Estimated by a model fitted to DFT

TaP (101) with a ScAs (100) overlayer by ML-r2SCAN+rVV10 => W_sep 1.39 J/m2
SnO2 (100) (rutile structure)–V (110) interface by ML-r2SCAN+rVV10 (remark: this method failed a lab check: a work of adhesion's change between two substrates) => W_sep 5.22 J/m2
TaAs (101) with an Ag (111) overlayer by ML-r2SCAN+rVV10 => W_sep 1.84 J/m2
NbP (001) with a Hf (10-11) overlayer by ML-r2SCAN+rVV10 => W_sep 4.32 J/m2
TaP (001) with a Gd2BiO2 (103) overlayer by ML-r2SCAN+rVV10 => W_sep 2.9 J/m2
Au (111) with a TmTl (111) overlayer by ML-r2SCAN+rVV10 => W_sep 2.65 J/m2
Pt (111) with an YIr2 (110) overlayer by ML-r2SCAN+rVV10 => W_sep 4.39 J/m2
Tm (10-11) with a Mo3B2 (201) overlayer by ML-r2SCAN+rVV10 => W_sep 3.76 J/m2
HgCdTe2 (100) [zincblende (110)] with an ErMg (110) overlayer by ML-r2SCAN+rVV10 (remark: this method failed a lab check: work of separation) => W_sep 1.99 J/m2
Hf5Si3 (0001) with a ScPt (111) overlayer by ML-r2SCAN+rVV10 => W_sep 4.32 J/m2
Ag2BaSnS4 (001) with an InTaO4 (010) overlayer by ML-r2SCAN+rVV10 => W_sep 0.61 J/m2
R-3m HgIn(10-14) on Pnma Pt2Ge3(100) by ML-r2SCAN+rVV10 => W_sep 2.15 J/m2